Surrogate-model predictions for materials that may not exist.

We ran ML-HSE06+SOC on the interface of Al0.625Ga0.375N with In0.125Al0.625Ga0.25N, strained to AlN (0001) (remark: this method failed a lab check) and found that its valence band discontinuity ΔE_v (positive if higher in the first layer) is -0.30 eV. When TiSnSe4 (Cmc21) is calculated with ML-r2SCAN+rVV10, the isotopically pure average lattice thermal conductivity at 300 K (r2SCAN, BTE) is 3.24 W/mK. We ran ML-r²SCAN on Ca2Pd2Pt(22-1) (C2/c, No. 15) and found that its vacuum work function is 3.40 eV. We ran ML-r2SCAN+rVV10 on the MoP (0001) (P-6m2)/BaB2O4 (11-20) (R3c) interface (remark: this method failed a lab check) and found that its work of separation W_sep is 1.04 J/m^2.